## amorphous zinc tin gallium indium oxide (Sn/(Zn+Sn+Ga+In) = 0.33, Ga/(Zn+Sn+Ga+In) = 0.07, In/(Zn+Sn+Ga+In) = 0.06)
ML-DFT-r2SCAN results
remark: a learned potential made the glass
static dielectric constant: 14